Estimates, from a fitted model

Columns: ML-estimated highest optical phonon frequency [cm⁻¹]; ML-estimated Young's modulus [GPa]; ML-estimated Debye temperature Θ_D [K]; ML-estimated bulk modulus B [GPa]; ML-estimated average volume per atom [Å³/atom]
Cs2LiSc(CN)6: 2100 24.9 210 22 20.3
RbNbSi3O9: 1200 113 480 68 14.65
WSe1.3S0.7: 410 94 240 54 19.46
Cu0.15Ni0.85IrFeO4: 700 152 380 180 10.70
Rb2Tm2Ti3O10: 850 171 440 120 13.12
Ge12LaRh4: 280 121 300 120 17.72
tetragonal Ni1.03O0.8S0.2 (P4/nmm): 520 184 480 160 10.17
SmOF: 470 168 390 130 14.15
Rb0.2K0.8N3: 2000 28.7 280 19 17.09
Ca2PBr: 270 64 310 39 27.1
RbCoBr3: 230 19.5 140 17 29.5
Na3Ni2I9: 220 16.5 120 15 34.4
Rb2CaCr2O8: 940 45.8 300 36 16.55
NaFeC2: 1400 93 410 63 13.44
BaMnAlF7: 650 78 360 64 13.19
NaEuMo2O8: 930 88 340 80 13.95
Pn-3m Zn(SN)2: 1500 42.0 290 33 17.99
GeBi2S4: 310 52 200 39 24.2
Cu2GaSe4: 260 45.7 210 46 21.6
LaCoO2: 530 141 350 120 13.72
K3IrI6O12: 750 36.4 180 28 18.91
K2P2Pt: 500 36.9 210 28 26.2
Co7Au4Ge9: 310 167 310 150 14.56
Hf0.01Zr0.99SiO4: 1000 276 720 230 10.87